Surrogate-model predictions for real and hypothetical materials.

With ML-r²SCAN, we obtain for Li2Cr2O7 (space group P-1) an IR intensity of the most intense mode of 1267 km/mol.
With ML-r²SCAN, we obtain for triclinic Pb$_2$(Se$_2$O$_5$)(SeO$_3$) (space group P$\bar{1}$) an IR intensity of the most intense mode of 1404 km/mol.